Estimates, from a fitted model

Each compound, then its ML-estimated Debye temperature [K]
Pd₄Ta₃Sb₄, 212
Mg₉Na₄Sb₉, 223
NiPrAsO, 275
Zn₄S₃ (R-3m, #166), 324
CeCr₂Si₂Al, 404
Mn₄LaN₁₂, 412
Co0.4Fe1.6CrGa, 407
Li₄BiPt, 228
AuAl, 252
RhCo3, 426
Nb₃P, 377
In₂₀.₄Rh₀.₂₂₈Ru₅.₄₇₂Ge₃.₉, 235
Bi₃Pd, 129
Fe₀.₂Pd₀.₈, 296
ZrAs₁.₁₉Sb₀.₂₁Se₀.₅, 342
Au₃Sn₄Ho₃, 240
PbSe₀.₉₇Te₀.₀₃ (Fm-3m, #225), 167
BaCo2Os9, 291
Sm(DyO2)3, 383
Ga₉AgGe₂S₁₆, 281
YPd₁.₈Au₀.₂Si₂, 337
ZrPSe, 372
Cu₄AgDy (F-43m, #216), 273
V₃N (Pm-3n, #223), 569
F, 157
Li₅Eu, 205
Cu₂TlRb₂F₇, 251
LaAl4Si2Ag, 386
Cr₂CaAs₂, 274
Ru₄In₁₂La, 248
Mg₀.₉Ga₀.₁SbPd₁.₂₅, 256
Tl₂Cu₂O₅, 253